Surrogate-model predictions

ML-r2SCAN+rVV10 predicts that P42/mnm CrO2(101) on P-31m Ta2N(0001) has an ideal work of separation of 4.37 J/m2.
ML-r2SCAN+rVV10 gives Rb2S(110) (Fm-3m) deposited on YScO3(001) (Pnma) an ideal work of separation of 0.92 J/m2.
ML-r2SCAN+rVV10 gives PtCoO2(0001) (R-3m) deposited on SrCaGe(100) (Pnma) (remark: this method failed a lab check: work of separation) an ideal work of separation of 3.39 J/m2.
ML-r2SCAN+rVV10 gives Cmce Ga(111) on P63/mmc Zr(10-11) an ideal work of separation of 3.16 J/m2.
ML-r2SCAN+rVV10 predicts that Im-3m Cs(110) on P-3m1 SrMg2N2(0001) (remark: this method failed a lab check: work of separation) has an ideal work of separation of 0.24 J/m2.
ML-r2SCAN+rVV10 gives anti-anatase-type Mo2N(100) with a Hf(0001) overlayer (remark: this method has passed no lab check, and failed one on pairs that react) an ideal work of separation of 4.24 J/m2.
ML-r2SCAN+rVV10 predicts that CuAl2(110) (I4/mcm) deposited on BeO(11-20) (P6_3mc) (remark: this method failed a lab check: work of separation) has an ideal work of separation of 0.65 J/m2.
ML-r2SCAN+rVV10 predicts that NbIr(110) (P4/mmm) deposited on CaCl2(100) (Pnnm) (remark: this method failed a lab check: work of separation) has an ideal work of separation of 1.01 J/m2.
ML-r2SCAN+rVV10 predicts that P4/mcc TaTe4(100) on P63/mmc Mg(10-10) has an ideal work of separation of 0.98 J/m2.
ML-r2SCAN+rVV10 gives AlSb(110) (F-43m) deposited on AgScO2(01-12) (R-3m) an ideal work of separation of 0.64 J/m2.
ML-r2SCAN+rVV10 predicts that Rh(110) (Fm-3m) deposited on Hf3AlN(001) (Cmcm) has an ideal work of separation of 5.18 J/m2.
ML-r2SCAN+rVV10 predicts that Ag(100) (Fm-3m) deposited on Ti2N(111) (P4_2/mnm) has an ideal work of separation of 2.87 J/m2.
ML-r2SCAN+rVV10 predicts that MnP-type PtSi(011) with a K(110) overlayer (remark: this method has passed no lab check, and failed one on pairs that react) has an ideal work of separation of 1.44 J/m2.
ML-r2SCAN+rVV10 gives TaIr3(111) (Pm-3m) deposited on LiTl(111) (Pm-3m) an ideal work of separation of 2.8 J/m2.
ML-r2SCAN+rVV10 gives P6222 TaGe2(10-10) on Fm-3m SrF2(110) (remark: this method failed a lab check: work of separation) an ideal work of separation of 0.95 J/m2.
ML-r2SCAN+rVV10 predicts that NbTe4(110) (P4/mcc) deposited on Tl(0001) (P6_3/mmc) has an ideal work of separation of 0.51 J/m2.